- TcTe2F11 (Ima2): ML-r2SCAN+SOC spin splitting of the valence band 1.72 meV
- TlAg2CsS2 (Cm): ML-r2SCAN+SOC spin splitting of the valence band 3.37 meV
- In5Mn3DyO15 (Cmce): ML-r2SCAN+SOC spin splitting of the valence band 0.00 meV
- Ca3As2S6 (P-1): ML-r2SCAN+SOC spin splitting of the valence band 0.00 meV
- Na5TaS4Cl2 (Amm2): ML-r2SCAN+SOC spin splitting of the valence band 0.00 meV
- WSr3S3O3 (Pca21): ML-r2SCAN+SOC spin splitting of the valence band 0.04 meV
- OsCaBaO6 (P312): ML-r2SCAN+SOC spin splitting of the valence band 2.63 meV
- RbH2 (C2/m): ML-r2SCAN+SOC spin splitting of the valence band 0.00 meV
- AlGaLu2O6 (P21/c): ML-r2SCAN+SOC spin splitting of the valence band 0.00 meV
- Zn2WO6Se (Pbcm): ML-r2SCAN+SOC spin splitting of the valence band 0.00 meV
- MgCuP (P4/nmm): ML-r2SCAN+SOC spin splitting of the valence band 0.00 meV
- Y2Te4O11 (C2/c): ML-r2SCAN+SOC spin splitting of the valence band 0.00 meV
- C8H10CdCl2N4 (P-1): ML-r2SCAN+SOC spin splitting of the valence band 0.00 meV
- Ti2GeO6 (P42/mnm): ML-r2SCAN+SOC spin splitting of the valence band 0.00 meV
- ZnSr2PN (P21/m): ML-r2SCAN+SOC spin splitting of the valence band 0.00 meV
- RhTlSeS (R3m): ML-r2SCAN+SOC spin splitting of the valence band 31.62 meV
- Cs2TeBr4Cl2 (I4/mmm): ML-r2SCAN+SOC spin splitting of the valence band 0.00 meV
- C5Cl4O3N2 (Cmc21): ML-r2SCAN+SOC spin splitting of the valence band 0.02 meV
- Sr3Si2O7 (P21/c): ML-r2SCAN+SOC spin splitting of the valence band 0.00 meV
- Rb2K3LiCl6 (C2/m): ML-r2SCAN+SOC spin splitting of the valence band 0.00 meV
- HgNa4F5 (C2/m): ML-r2SCAN+SOC spin splitting of the valence band 0.00 meV
- Y2Al4O10 (Pnnm): ML-r2SCAN+SOC spin splitting of the valence band 0.00 meV
- InLiNa2Br6 (R3): ML-r2SCAN+SOC spin splitting of the valence band 13.42 meV
- PbPtScLi (F-43m): ML-r2SCAN+SOC spin splitting of the valence band 33.30 meV
- ordered Mg0.5Hg0.5Te (Pm): ML-r2SCAN+SOC spin splitting of the valence band 5.80 meV
- C5H8O5Zn (P21/c): ML-r2SCAN+SOC spin splitting of the valence band 0.00 meV
- MnSc4Se7 (Cm): ML-r2SCAN+SOC spin splitting of the valence band 0.00 meV
- InCaF5 (P-1): ML-r2SCAN+SOC spin splitting of the valence band 0.00 meV
- Mo5Bi14O36 (C2): ML-r2SCAN+SOC spin splitting of the valence band 3.20 meV
- PrSrCsBr6 (P-31c): ML-r2SCAN+SOC spin splitting of the valence band 0.00 meV
- AcSc2Rb3Te6 (C2/m): ML-r2SCAN+SOC spin splitting of the valence band 0.00 meV
- Sr6HfS8 (Fm-3m): ML-r2SCAN+SOC spin splitting of the valence band 0.00 meV